At the ML-DFT-r2SCAN level, C2IrSi2 (P4/mbm, #127) shows an absorption cross section per unit volume of a small sphere in water from 700 to 1350 nm of 10.4 μm²/μm³.

At the ML-DFT-r2SCAN level, CoNiCa2Si2 (P-4m2, #115) shows an absorption cross section per unit volume of a small sphere in water from 700 to 1350 nm of 7.86 μm²/μm³.

According to ML-DFT-r2SCAN, Pt4BaLi8 (I4/mmm, #139) has an absorption cross section per unit volume of a small sphere in water from 700 to 1350 nm of 7.41 μm²/μm³.

According to ML-DFT-r2SCAN, Ga4TiRh3La2 (P-4m2, #115) has an absorption cross section per unit volume of a small sphere in water from 700 to 1350 nm of 5.12 μm²/μm³.

At the ML-DFT-r2SCAN level, Zr8Sc4GeSb3 (I4/mmm) shows an absorption cross section per unit volume of a small sphere in water from 700 to 1350 nm of 6.08 μm²/μm³.

According to ML-DFT-r2SCAN, AuRhHf (P-3, #147) has an absorption cross section per unit volume of a small sphere in water from 700 to 1350 nm of 6.20 μm²/μm³.

According to ML-DFT-r2SCAN, Ti3Au2Zn2P4 (P-3m1) has an absorption cross section per unit volume of a small sphere in water from 700 to 1350 nm of 5.80 μm²/μm³.

According to ML-DFT-r2SCAN, Zn2Ca7Sr3 (R-3m, #166) has an absorption cross section per unit volume of a small sphere in water from 700 to 1350 nm of 5.92 μm²/μm³.

According to ML-DFT-r2SCAN, Hf4CuZn (P4/mmm) has an absorption cross section per unit volume of a small sphere in water from 700 to 1350 nm of 5.29 μm²/μm³.

According to ML-DFT-r2SCAN, AuTiSi (Pnma, #62) has an absorption cross section per unit volume of a small sphere in water from 700 to 1350 nm of 4.76 μm²/μm³.

At the ML-DFT-r2SCAN level, RhN3 (Pm-3m, #221) shows an absorption cross section per unit volume of a small sphere in water from 700 to 1350 nm of 4.70 μm²/μm³.

According to ML-r2SCAN+rVV10, Ca5SiBi6 (C2/m, #12) has an absorption cross section per unit volume of a small sphere in water from 700 to 1350 nm of 4.48 μm²/μm³.